Estimated by a model fitted to DFT

formula & theory & remark & work of separation [J/m²] \\
\hline
MgAu(100) with a ThRh3(100) overlayer & ML-estimated r²SCAN+rVV10 & - & 3.65 \\
HgCdO2(11-1) with a Bi(0001) overlayer & ML-estimated r²SCAN+rVV10 & this method failed a lab check: work of separation & 0.57 \\
CoPt(100) with a LuMg(110) overlayer & ML-estimated r²SCAN+rVV10 & - & 4.63 \\
LiNbO3(11−20)/Ga(010) interface & ML-estimated r²SCAN+rVV10 & this method failed a lab check: a work of adhesion's change between two substrates & 0.75 \\
TaS2(0001) with a Ca(100) overlayer & ML-estimated r²SCAN+rVV10 & - & 2.54 \\
GaGeTe(0001) with a Ta2GaC(0001) overlayer & ML-estimated r²SCAN+rVV10 & this method failed a lab check: work of separation & 1.34 \\
LaOS(201) with a TiN(100) overlayer & ML-estimated r²SCAN+rVV10 & this method failed a lab check: work of separation & 1.03 \\
Ti3B4(001) with a PdCoO2(01-12) overlayer & ML-estimated r²SCAN+rVV10 & - & 3.47 \\
KMgH3(100) with an AgBr(100) overlayer & ML-estimated r²SCAN+rVV10 & - & 0.6 \\
cubic ZrO2(110) with a Ti6O(0001) overlayer & ML-estimated r²SCAN+rVV10 & this method failed a lab check: work of separation & 3 \\
SmSI(0001) with an Ir3Si(101) overlayer & ML-estimated r²SCAN+rVV10 & this method failed a lab check: work of separation & 0.61 \\
SrO(100) with a PaN(111) overlayer & ML-estimated r²SCAN+rVV10 & this method failed a lab check: work of separation & 1.06 \\